# ML estimates for real and hypothetical materials (not simulated directly)

Crystal & Symmetry & Method & Energy at which direct absorption first reaches 10 per micrometre [eV] \\
\hline
Rb2NbI2Br4 & I4/mmm & ML-r2SCAN+rVV10 shifted to the HSE06 gap & 2.07 \\
ordered Mg$_{0.75}$Zn$_{2.25}$In$_2$S$_6$ & Pc & ML-r2SCAN shifted to the HSE06 gap & 3.84 \\
O$_8$PtSrTi$_2$ & P$\bar{1}$ & ML-r2SCAN+U shifted to the HSE06 gap & 1.73 \\
Al$_3$Ga$_2$O$_{45}$P$_9$Sb$_6$ & Cm & ML-r2SCAN shifted to the HSE06 gap & 6.31 \\